Predictions of a model fitted to DFT for real and hypothetical materials

ML-r2SCAN+rVV10 gives bilayer HgC4H2O4(H2O)2 (remark: this method failed a lab check) a separation energy per unit area of 0.47 J/m2.
ML-r2SCAN+rVV10 predicts that a stack of two AlTe monolayers (remark: this method failed a lab check) has a separation energy per unit area of 0.21 J/m2.
ML-r2SCAN+rVV10 predicts that bilayer In2Te5 (remark: this method failed a lab check) has a separation energy per unit area of 0.28 J/m2.
ML-r2SCAN+rVV10 gives bilayer FeSeS4 (remark: this method failed a lab check) a separation energy per unit area of 0.30 J/m2.
ML-r2SCAN+rVV10 predicts that a stack of two ZrI₂ monolayers (remark: this method failed a lab check) has a separation energy per unit area of 0.25 J/m2.
ML-r2SCAN+rVV10 predicts that a stack of two HfNBr monolayers (remark: this method failed a lab check) has a separation energy per unit area of 0.25 J/m2.
ML-r2SCAN+rVV10 gives a stack of two Pb₅S₂I₆ monolayers (remark: this method failed a lab check) a separation energy per unit area of 0.22 J/m2.
ML-r2SCAN+rVV10 predicts that bilayer ZnIn₂Te₄ (space group 186) (remark: this method failed a lab check) has a separation energy per unit area of 0.28 J/m2.
ML-r2SCAN+rVV10 predicts that a stack of two YTe₃ monolayers (remark: this method failed a lab check) has a separation energy per unit area of 0.38 J/m2.
ML-r2SCAN+rVV10 gives a stack of two La₂SeBr₂ monolayers (remark: this method failed a lab check) a separation energy per unit area of 0.20 J/m2.
ML-r2SCAN+rVV10 predicts that bilayer AlS (remark: this method failed a lab check) has a separation energy per unit area of 0.23 J/m2.
ML-r2SCAN+rVV10 predicts that a stack of two Nb₃TeCl₇ monolayers (remark: this method failed a lab check) has a separation energy per unit area of 0.24 J/m2.